Machine-learning estimates, not calculations

InGaZnO4 (space group P2/m), Be on Ga's site next to Mn on Zn's site, an ordered alloy by surrogate HSE => complex binding energy (positive means attraction) for (Be_Ga–Mn_Zn)^0 from Be_Ga^-1 + Mn_Zn^+1 0.53 eV
beta-Ga2O3, N-O pair (N_i–O_Ga) by estimated HSE (remark: shallow levels aren't counted) => Ec − ε(+2/+3) 3.37 eV
rutile GeO2 (space group P42/mnm), Mg on Ge's site next to Zr on Ge's site by ML-HSE => complex binding energy (positive means attraction) for (Mg_Ge–Zr_Ge)^+1 from Mg_Ge^+1 + Zr_Ge^0 0.32 eV
monoclinic ZrO2 (space group P21/c), F on O's site next to interstitial O by ML-estimated HSE => complex binding energy (positive means attraction) for neutral pair from neutral constituents 2.69 eV
3C-SiC, Lu interstitial migration, triply positive by ML-estimated HSE => migration barrier 2.82 eV
ZnSe, Li-As pair (Li_Zn–As_Se) by ML-estimated HSE (remark: shallow levels aren't counted) => ε(-2/-1) − Ev 1.29 eV
alpha-quartz SiO2 (space group P3221, #154), Te-S pair (Te_O–S_O) by ML-predicted HSE => complex binding energy (positive means attraction) for (S_O–Te_O)^+3 from S_O^+1 + Te_O^+2 0.46 eV
α-Al2O3 (space group R-3c), Be on Al's site next to Mg on Al's site by ML-estimated HSE => complex binding energy (positive means attraction) for (Be_Al–Mg_Al)^-2 from Be_Al^-1 + Mg_Al^-1 -0.45 eV
HfO2 (space group Pca21, #29), N-N pair (N_O–N_O) by ML-predicted HSE => complex binding energy (positive means attraction) for (N_O–N_O)^+2 from N_O^+1 + N_O^+1 3.03 eV
AlAs, Ta-Mg pair (Ta_Al–Mg_Al) by surrogate HSE (remark: shallow levels aren't counted) => ε(0/+1) − Ev 1.22 eV
zinc-blende GaSb (space group F-43m), Sn on Ga's site next to interstitial H by surrogate HSE => complex binding energy (positive means attraction) for neutral pair from neutral constituents 1.05 eV
h-BN, Co-vacancy pair (Co_i–V_B) by surrogate HSE => complex binding energy (positive means attraction) for (V_B–Co_i)^-2 from V_B^-2 + Co_i^0 5.48 eV